NiRuSb in No. 129
functional: ML-r2SCAN
reflectance trough wavelength: 477 nm